Estimates for ideal, clean interfaces

formula	functional	remark	work of separation W_sep [J/m2]
Fm3̄m PaAs (100) on top of Fm3̄m Rh (111)	ML-predicted r2SCAN+rVV10	-	4.41
Fd3̄m YNi₂ (110) on top of P2₁/m HfTe₃ (001)	ML-predicted r2SCAN+rVV10	-	2.07
Sn (100)–NaF (001) interface	ML-predicted r2SCAN+rVV10	this method failed a lab check: a work of adhesion's change between two substrates	0.25
Nb (110)–Ta-terminated TaB₂ (0001) interface	ML-predicted r2SCAN+rVV10	this method has passed no lab check, and failed one on pairs that react	5.4
Fd3̄m PrMg₂ (111) on top of Fm3̄m TaC (100)	ML-predicted r2SCAN+rVV10	-	2.23
Im3̄m Na (110) on top of Pm3̄m TmAu (110)	ML-predicted r2SCAN+rVV10	-	1.05
Fd3̄m Bi₂Ir₂O₇ (110) on top of F4̄3m LiAlSi (110)	ML-predicted r2SCAN+rVV10	this method failed a lab check: work of separation	2.51
P6₂22 NbGe₂ (0001) on top of P3̄m1 SiTe₂ (101̄0)	ML-predicted r2SCAN+rVV10	-	1.45
I4/mmm TaNi₂ (110) on top of Cmcm Y₃Ge₄ (001)	ML-predicted r2SCAN+rVV10	-	2.9
P4₁2₁2 SiO₂ (100) on top of Pnma Sr₃SiO (100)	ML-predicted r2SCAN+rVV10	-	3.12
Fm-3m LaS(100) on P63/mmc InGaO3(11-20)	ML-predicted r2SCAN+rVV10	this method failed a lab check: work of separation	2.54
I4/mcm V₅Si₃ (110) on top of Fm3̄m RbH (110)	ML-predicted r2SCAN+rVV10	this method failed a lab check: work of separation	0.95
R3̄m As (0001) on top of Fm3̄m HfC (100)	ML-predicted r2SCAN+rVV10	-	0.86
Imma Ca3GeO(110) on Fm-3m Cs2TeBr6(111)	ML-predicted r2SCAN+rVV10	-	1.52
I4/mmm NbPd3(001) on C2/c Cu6Sn5(001)	ML-predicted r2SCAN+rVV10	-	3.17
P63/mmc CuS(0001) on F-43m BP(100)	ML-predicted r2SCAN+rVV10	this method failed a lab check: work of separation	2.21